These calculated values have been blurred a little, so none is exact

- monoclinic zirconium oxide, interstitial H (H_i) diffusion, singly positive: approximate HSE06 E_m in the (1 0 0) plane 0.09 eV
- cadmium(II) telluride (CdTe), interstitial O (O_i) diffusion, doubly negative: approximate r2SCAN (remark: The lowest form's or the saddle's largest moves, in the smaller cell and then in HSE06, add up to over 0.8 Å, so HSE06's value is less sure) migration barrier for 3D diffusion 1.59 eV
- rutile titanium(IV) oxide, migration of the Hf_Ti–v_Ti pair, net charge -4: approximate r2SCAN barrier to migration in the [0 0 1] direction 2.31 eV
- ZnTe (space group F-43m), P migration by the vacancy mechanism, zinc-blende, on Te's site, paired with a vacancy of Te, charge -1: approximate r2SCAN migration barrier for 3D diffusion 2.95 eV